Surrogate-model predictions

| crystal | case | functional | result |
|---|---|---|---|
| β-Ga2O3 | Fe_i interstitial next to an extra, interstitial K atom | surrogate HSE06 | binding energy (positive if they attract) (Fe_i(+2) + K_i(+1) → Fe_i–K_i(+3)) -0.56 eV |
| wurtzite AlN | nearest-neighbor pair of Be in place of one Al atom and As on the N site | surrogate HSE06 | binding energy (positive if they attract) (As_N(+2) + Be_Al(0) → As_N–Be_Al(+2)) 2.57 eV |